Zr3Bi4H6O15(110) slab in P1 by ML-r²SCAN → ionization energy 5.7 eV
Y3Pd7Au2(110) slab in Cmmm by ML-r²SCAN → surface energy 1.4 J/m²
ZnMn(SeO4)2 in I-4m2 by ML-r²SCAN+U and HSE06 → static dielectric constant 13
film of TcZr on a-ZrO2, with 7 O/nm² at the interface by ML-r²SCAN (remark: a learned potential made the glass; this method failed a lab check) → effective work function 3.8 eV